Machine-learning estimates, not calculations

silicon carbide (space group P63mc, no. 186), diffusion of the In_{C}-V_{C} complex, 4H, q=0
functional: ML-estimated HSE06
migration barrier: 5.07 eV

beryllium oxide (space group P63mc, no. 186), migration of the Pt interstitial, wurtzite, q=0
functional: ML-estimated HSE06
migration barrier: 0.91 eV

hafnium oxide (space group Pca21, no. 29), migration of the Ru interstitial, polar orthorhombic, q=0
functional: estimated r2SCAN
migration barrier: 1.95 eV

ZrN (space group Fm-3m), S migration by the vacancy mechanism, rock-salt, on N's site, paired with a vacancy of N
functional: ML-r2SCAN
migration barrier: 3.88 eV

La2O3 (space group P-3m1), Pd migration by the interstitial mechanism, hexagonal, charge 0
functional: surrogate r2SCAN
migration barrier: 0.74 eV

gallium phosphide, migration of the As interstitial, q=0
functional: ML-predicted HSE06
migration barrier: 0.61 eV

nickel, diffusion of the Na_{Ni}-V_{Ni} complex
functional: ML-estimated r2SCAN
migration barrier: 1.49 eV

GaN (space group P63mc), Fe migration by the interstitial mechanism, wurtzite, charge +3
functional: estimated r2SCAN
migration barrier: 1.51 eV

cadmium telluride, diffusion of the Br_{Te}-V_{Te} complex, q=+3
functional: ML-r2SCAN
migration barrier: 1.14 eV

gallium arsenide, migration of the Ta interstitial, q=+1
functional: ML-r2SCAN
migration barrier: 1.59 eV

alumina (space group C2/m, no. 12), migration of the Sc interstitial, θ-phase, q=+3
functional: estimated r2SCAN
migration barrier: 1.12 eV

zirconia (space group P42/nmc, no. 137), migration of the La interstitial, tetragonal, q=+3
functional: surrogate r2SCAN
migration barrier: 2.46 eV

scandium oxide (space group Ia-3, no. 206), migration of the S interstitial, bixbyite, q=-2
functional: ML-estimated r2SCAN
migration barrier: 1.85 eV

germanium, diffusion of the Te_{Ge}-V_{Ge} complex, q=+2
functional: ML-predicted r2SCAN
migration barrier: 1.33 eV

silicon, migration of the Zr interstitial, q=+1
functional: ML-r2SCAN
migration barrier: 2.37 eV

ordered Si0.5Ge0.5 (space group F-43m, no. 216), migration of the Al interstitial, ordered zinc-blende, q=-1
functional: ML-estimated HSE06
migration barrier: 1.14 eV